amorphous ZrO₂ with a crystalline CoTaC₂ overlayer was studied in ML-DFT (r2SCAN) (remark: a learned potential made the glass; this method failed a lab check), where its EWF equals 4.35 eV.
Within ML-r²SCAN+rVV10, amorphous Zr₀.₉Al₀.₁O₀.₉₅₅N₀.₆₆₃ (remark: a learned potential made the glass) is found to have a mass density ρ_m of 5.40 g/cm^3.
Bi in Cu at 500 K was studied in ML-DFT (r2SCAN), where its free energy of solute segregation to grain boundaries equals -1.04 eV.
Pm-3m TiTc(110) on F-43m MgSe(110) was studied in ML-r²SCAN+rVV10 (remark: this method failed a lab check), where its work of separation W_sep equals 1.65 J/m².
Within ML-hybrid DFT (HSE06), Cd₂FeI₆ (P-31m, trigonal) is found to have an estimated bandgap of 2.92 eV.
the β-Al₁.₂₅In₀.₂₅Ga₀.₅O₃/β-(ScₓIn₁₋ₓ)₂O₃ (x = 0.75) heterojunction on a (001) β-Al₀.₅Ga₁.₅O₃ substrate was studied in an ML model of a dielectric-dependent hybrid + SOC (remark: this method failed a lab check), where its valence band offset E_v(β-Al₁.₂₅In₀.₂₅Ga₀.₅O₃) − E_v(β-Sc₁.₅In₀.₅O₃) equals -0.29 eV.
Within ML-DFT (r2SCAN), La₂MoO₆ (C2/c, monoclinic) is found to have an ε_∞ of 4.40.
Within ML-DFT (r2SCAN), Ag₂CdSiSe₄ (001) (I-42m, tetragonal) (from the bulk band edges) is found to have an ionization potential of 5.06 eV.
Within ML-DFT (r2SCAN), the V₃B₂/GaAs(110) interface is found to have an interface energy of 1.56 J/m².
Rb₃PbHg₂F₉ (P-3m1, trigonal) was studied in ML-hybrid DFT (HSE06), where its estimated bandgap equals 2.51 eV.
Within ML-DD-RSH-CAM, Mg on Sc's site in ScVO4 (I41/amd) (remark: further charges may be stable) is found to have a (0/+) charge transition level above the VBM of 0.94 eV.
Cs2(H3PO4)(SeO4) (Pc) was studied in ML-DFT (r2SCAN), where its shear elastic modulus equals 8.5 GPa.
The iridium vacancy (V_{Ir}) in In₂Bi₃Sb₂Ir₃O₂₀ (P2₁/c, monoclinic) was studied in ML-DD-RSH-CAM (remark: further charges may be stable), where its (0/+) charge transition level above the VBM equals 0.89 eV.
Within an ML model of a dielectric-dependent hybrid + SOC, the β-(AlₓGa₁₋ₓ)₂O₃ (x = 0.25)/β-AlₓIn₁₋ₓGaO₃ (x = 0.5) heterojunction on a (001) β-Al₁.₂₅Ga₀.₇₅O₃ substrate (remark: this method failed a lab check) is found to have a conduction band offset E_c(β-Al₀.₅In₀.₅GaO₃) − E_c(β-Al₀.₅Ga₁.₅O₃) of -0.57 eV.
1L-arsenene on a Re(10-10) electrode was studied in ML-r²SCAN+rVV10, where its unrelaxed work of adhesion equals 3.56 J/m².
Within ML-DFT (r2SCAN), LaRh₃Ga₂ (11-21) (P6/mmm, hexagonal) is found to have a surface energy of 1.52 J/m².
PaFeAl₂ (Cmcm, orthorhombic) was studied in ML-DFT (r2SCAN), where its bulk modulus equals 110 GPa.
Within ML-PBEsol+U, LaV3O6 (P-62m) is found to have an ε_s of 16.4.
Within ML-DFT (r2SCAN), Ba₄Al₃Cu₄Sn₉ (I4mm, tetragonal) is found to have a bulk modulus of 54 GPa.
Within ML-DFT (r2SCAN), Li₂FeSbO₄ (01-15) (R32, rhombohedral) is found to have an ionization potential of 4.77 eV.
Within ML-HSE06 + SOC, InAs0.1875P0.8125/In0.1875Ga0.8125As0.5625Sb0.4375 on AlAs(001) (remark: this method failed a lab check) is found to have a valence band offset E_v(InAs₀.₁₈₇₅P₀.₈₁₂₅) − E_v(In₀.₁₈₇₅Ga₀.₈₁₂₅As₀.₅₆₂₅Sb₀.₄₃₇₅) of -0.80 eV.
SrCaMnO₄ (I4mm, tetragonal) was studied in ML-r²SCAN+U, where its estimated bandgap equals 1.34 eV.
LaScNbBi₃O₁₃ (P2/c, monoclinic) was studied in ML-DFT (r2SCAN), where its ε_∞ equals 5.44.
Within ML-r²SCAN+U and HSE06, Ga2MnO5 (P-1) is found to have an ε_s of 14.4.